Q: What does ML-r2SCAN+rVV10 give for amorphous In89W7Al4 oxide (remark: a learned potential made the glass)?
A: The energy of formation is -1.9 eV per atom.

Q: What does ML-r2SCAN with hybrid band edges give for the a-Lu<sub>0.6</sub>Ta<sub>0.4</sub>O<sub>1.9</sub>–InGaSb<sub>2</sub> interface (remark: a learned potential made the glass; this method failed a lab check)?
A: The electron barrier height is 2.7 eV.

Task: estimate the ML-r2SCAN+rVV10 result for the KTl<sub>3</sub>Cl<sub>4</sub>(310) surface (Cmmm).
Answer: surface energy σ 0.2 J/m²

Q: What does ML-r2SCAN+rVV10 give for the orthorhombic Ba<sub>2</sub>ZnAs<sub>2</sub>(110)/tetragonal HgCdTe<sub>2</sub>(001) [zincblende (100)] interface (remark: this method failed a lab check)?
A: The work of separation is 0.7 J/m².

Q: What does ML-HSE06 with spin–orbit coupling give for the AlAs/In<sub>0.125</sub>Al<sub>0.375</sub>Ga<sub>0.5</sub>As heterojunction, (001) orientation, at the in-plane lattice constant of AlAs (remark: this method failed a lab check)?
A: The conduction band discontinuity ΔE<sub>c</sub> (positive if higher in the second layer) is 0.1 eV.

Q: What does ML-r²SCAN give for Ta<sub>2</sub>CoIr<sub>3</sub> (I4<sub>1</sub>md)?
A: The bulk modulus B is 292 GPa.

Q: What does ML-r2SCAN+rVV10 give for Sn(HF2)F3 (C2/c)?
A: The electron band mass is 0.7 m0.

Task: estimate the ML-r2SCAN+rVV10 result for amorphous 90.7TiO<sub>2</sub>–9.3Y<sub>2</sub>O<sub>3</sub> (mol%) (remark: a learned potential made the glass).
Answer: energy of formation -3.4 eV per atom

Task: estimate the ML-HSE result for ScAs<sub>3</sub>Se<sub>6</sub> (C2/m).
Answer: predicted VBM–CBM gap 1.2 eV

Q: What does ML-r2SCAN on a learned potential's paths give for Zn vacancy diffusion in alpha-zinc borate phosphate (ion charge: 2, path: the easiest)?
A: The migration energy barrier is 0.7 eV.

Q: What does ML-r²SCAN give for the Zr<sub>4</sub>NiCu(010) surface (Cmmm)?
A: The workfunction is 4.0 eV.

Q: What does ML-r2SCAN+U+rVV10 give for Sr<sub>3</sub>Fe<sub>2</sub>O<sub>6</sub> (R-3c) (at T = 300 K)?
A: The phonon thermal conductivity of the isotopically pure crystal is 4 W m⁻¹ K⁻¹.

Q: What does ML-r2SCAN+rVV10 with HSE06 band edges give for the cubic Fe(110)/orthorhombic Ba<sub>2</sub>ZnAs<sub>2</sub>(010) interface (remark: this method failed a lab check)?
A: The n-type SBH is 0.1 eV.

Q: What does ML-r2SCAN+rVV10 give for the (100) surface of Fr4Hf3S14 (C2/c)?
A: The ionisation energy is 4.4 eV.

Q: What does ML-r2SCAN with HSE06 band edges give for O<sub>P</sub> in BPH<sub>4</sub> (Pmmn) (remark: further charges may be stable)?
A: The transition level ε(+/0) measured from the VBM is 2.2 eV.

Q: What does ML-r²SCAN give for neutral V<sub>Ga</sub> in Ga<sub>2</sub>La<sub>13</sub> (P-1) (under gallium-rich conditions)?
A: The formation energy is 1.9 eV.

Task: estimate the ML-r2SCAN+rVV10 result for P63/mmc Ti2GaN(0001) on Pbam Ca2SnO4(101) (remark: this method failed a lab check).
Answer: work of separation 2.9 J/m²

Task: estimate the ML-r2SCAN with HSE06 band edges result for Mo<sub>Ta</sub> in LiCu<sub>2</sub>TaS<sub>4</sub> (P-42m) (remark: further charges may be stable).
Answer: acceptor ionization energy (0/−) 2.6 eV

Q: What does ML-r²SCAN give for Ni2Ge3 (Pnma)?
A: The shear modulus G is 66 GPa.

Task: estimate the ML-rev-vdW-DF2 result for the TaTe<sub>2</sub>Pd<sub>2</sub>S<sub>2</sub>(112) surface (P-4m2).
Answer: workfunction 5.1 eV

Task: estimate the ML-r²SCAN result for Ba<sub>2</sub>CaPbSe<sub>4</sub> (P2/m).
Answer: predicted VBM–CBM gap 2.3 eV

Q: What does ML-r²SCAN give for amorphous Ga<sub>0.92</sub>Sc<sub>0.08</sub>O<sub>1.054</sub>N<sub>0.297</sub> (remark: a learned potential made the glass)?
A: The predicted electronic band gap taking tail states into account is 2.6 eV.

Task: estimate the ML-r2SCAN+U and HSE06 result for Ca<sub>3</sub>Fe<sub>2</sub>Si<sub>3</sub>O<sub>12</sub> (P31c).
Answer: static relative permittivity 11

Q: What does ML-HSE06 on a learned potential's paths give for C vacancy diffusion in C<sub>6</sub>H<sub>12</sub>PN<sub>3</sub> (R3m) (ion charge: 2, path: the easiest)?
A: The migration energy barrier is 1.0 eV.

Q: What does ML-HSE give for RbEr3Te2 (C2/m) (remark: 4f levels left out)?
A: The predicted VBM–CBM gap is 0.0 eV.

Task: estimate the ML-r²SCAN result for a dilute Ba solute in calcium (P6<sub>3</sub>/mmc).
Answer: solution enthalpy referenced to the pure solute element 0.5 eV

Task: estimate the ML-r²SCAN result for W and Nb on each other's sites in Nb<sub>2</sub>VW (Fm-3m) (charge: 0).
Answer: formation energy of a pair of neighbouring anti-site defects -0.1 eV

Q: What does ML-HSE06 with spin–orbit coupling give for the In<sub>0.3125</sub>Al<sub>0.5625</sub>Ga<sub>0.125</sub>As/InAlP (In fraction 0.3125) heterojunction, (001) orientation, at the in-plane lattice constant of AlAs (remark: this method failed a lab check)?
A: The valence band discontinuity ΔE<sub>v</sub> (positive if higher in the first layer) is 0.6 eV.

Q: What does ML-r2SCAN+rVV10 give for the Pd(100)/1L SnSe junction?
A: The rigid work of separation is 2.5 J/m².

Q: What does ML-r²SCAN give for P2Ir2Ni (Immm)?
A: The E<sub>f</sub> is -0.4 eV per atom.

Q: What does ML-r2SCAN+rVV10 give for C<sub>14</sub>H<sub>14</sub>F<sub>2</sub>N<sub>2</sub>Te<sub>4</sub> (P-1)?
A: The E<sub>f</sub> is -0.1 eV per atom.

Q: What does ML-r²SCAN give for the (131) surface of Zr3OCl (C2/m)?
A: The workfunction is 3.3 eV.